Machine-learning estimates, not calculations

| Formula | Theory | Remark | Result |
|---|---|---|---|
| Nd(0001) (P63/mmc) on top of MoP(10-11) (P-6m2) | ML-estimated r²SCAN+rVV10 | - | separation work 3.3 J/m² |
| In(001) (I4/mmm) on top of LiTl(100) (Pm-3m) | ML-estimated r²SCAN+rVV10 | - | separation work 1.4 J/m² |
| Cu3Au(111) on GaPO4(01−12) (berlinite structure) | ML-estimated r²SCAN+rVV10 | this method failed a lab check: a work of adhesion's change between two substrates | ideal work of separation (W_sep) 1 J/m² |
| P63/mmc Zr(0001) on Pm-3m NiAl(110) | ML-estimated r²SCAN+rVV10 | - | separation work 3.8 J/m² |
| Nb(110) (Im-3m) on top of Cu3NbS4(110) (P-43m) | ML-estimated r²SCAN+rVV10 | this method failed a lab check: work of separation | separation work 2.5 J/m² |
| Pnma Cr3C(001) on P63/mmc ZrNi3(10-10) | ML-estimated r²SCAN+rVV10 | - | separation work 5.2 J/m² |
| CuSbS2(001) (Pnma) on top of Ge4As2Te7(0001) (R-3m) | ML-estimated r²SCAN+rVV10 | - | separation work 0.4 J/m² |
| BaBiO3(10-1) (C2/m) on top of YTaO4(010) (P2/c) | ML-estimated r²SCAN+rVV10 | - | separation work 1 J/m² |
| LaRh2(110) (Fd-3m) on top of K3OI(110) (Pm-3m) | ML-estimated r²SCAN+rVV10 | this method failed a lab check: work of separation | separation work 1.2 J/m² |
| Ir(001) on YF3(010) (β-YF3 structure) | ML-estimated r²SCAN+rVV10 | this method failed a lab check: a work of adhesion's change between two substrates | ideal work of separation (W_sep) 0.5 J/m² |
| NdTe(100) (Fm-3m) on top of Na(110) (Im-3m) | ML-estimated r²SCAN+rVV10 | - | separation work 0.5 J/m² |
| Bi2Ru2O7(110) (Fd-3m) on top of TiRu(110) (Pm-3m) | ML-estimated r²SCAN+rVV10 | - | separation work 4.1 J/m² |
| Li2O(110) (antifluorite type)/La(111) interface | ML-estimated r²SCAN+rVV10 | this method failed a lab check: a work of adhesion's change between two substrates | ideal work of separation (W_sep) 1.1 J/m² |
| Y2C(0001) (R-3m) on top of NdCd(111) (Pm-3m) | ML-estimated r²SCAN+rVV10 | - | separation work 1.8 J/m² |
| Pm-3m Ba3SnO(111) on Fd-3m Ge(111) | ML-estimated r²SCAN+rVV10 | this method failed a lab check: work of separation | separation work 2 J/m² |
| Cu(110) (Fm-3m) on top of RbIO3(11-20) (R3m) | ML-estimated r²SCAN+rVV10 | this method failed a lab check: work of separation | separation work 1 J/m² |
| Pd3Sn(100) (Pm-3m) on top of NbP(103) (I41md) | ML-estimated r²SCAN+rVV10 | - | separation work 3.3 J/m² |
| Pm-3m CuAu3(100) on P42/mnm TaO2(100) | ML-estimated r²SCAN+rVV10 | - | separation work 1.2 J/m² |
| TaSi2(10−11) (C40 type)/Ga(010) interface | ML-estimated r²SCAN+rVV10 | this method has passed no lab check, and failed one on pairs that react | ideal work of separation (W_sep) 2.4 J/m² |
| Ba2Nb5O9(001) (P4/mmm) on top of CsCl(110) (Pm-3m) | ML-estimated r²SCAN+rVV10 | this method failed a lab check: work of separation | separation work 0.5 J/m² |
| TaMoN(001) (P4/nmm) on top of Co2MnGe(100) (Fm-3m) | ML-estimated r²SCAN+rVV10 | - | separation work 2.8 J/m² |
| TaB(101) (CrB type)/Ru(0001) interface | ML-estimated r²SCAN+rVV10 | this method has passed no lab check, and failed one on pairs that react | ideal work of separation (W_sep) 4.6 J/m² |
| Ti4O5(100) (I4/m) on top of KSnAs(10-10) (P63mc) | ML-estimated r²SCAN+rVV10 | this method failed a lab check: work of separation | separation work 1 J/m² |
| P63/mmc La(0001) on Fm-3m Co(110) | ML-estimated r²SCAN+rVV10 | - | separation work 3.7 J/m² |